Estimates, from a fitted model

Columns: ML-estimated index of refraction; ML-estimated forbidden gap [electronvolts]; ML-estimated volume per atom [Å³ per atom]; ML-estimated heat of formation [eV/atom]; ML-estimated thermal conductivity [W/mK]
cadmium calcium fluoride Cd₀.₉₆Ca₀.₀₄F₂ = 1.6 6.94 13.11 -2.50 3.16
tin dysprosium oxide Sn₀.₇Dy₀.₃O₁.₈₉₃ = 2.0 3.91 12.44 -2.52 6.6
BaH₁₂Br₂O₆ = 1.6 5.52 11.91 -1.27 1.26
K0.06Na0.94F = 1.3 10.80 12.93 -2.98 9.0
N₂H₈SeBr₆ = 1.9 2.50 17.26 -0.34 0.87
Mg₀.₁₁₅Ca₁.₀₃Mn₀.₈₄Al₀.₀₀₀₁Fe₀.₀₁₄₈C₂O₆ = 1.7 4.55 11.05 -2.20 3.83
SrCaCo(VO₄)₂ = 2.0 1.94 13.10 -2.66 2.22
KNa₃Cl₂O₅ = 1.5 6.15 15.87 -1.10 1.22
Ce₂CO₄ = 2.0 2.72 14.69 -3.11 2.66
Gd3TaO7 = 2.1 4.52 13.66 -3.66 1.22
aluminum indium nitride Al₀.₂₃In₀.₇₇N = 2.6 1.73 14.06 -0.42 23.4
SeF₆ = 1.3 6.77 14.77 -1.62 1.47
MnSbO₂N = 2.3 2.16 14.59 -1.13 2.63
Zn2CCl2O3 = 1.6 5.78 17.39 -1.55 1.65
(NLi₄)₂Cd₂(SO₄)₃ = 1.6 5.17 11.05 -1.80 1.28
Ruddlesden–Popper LaTiNaO₄ = 2.1 4.04 13.22 -3.26 1.92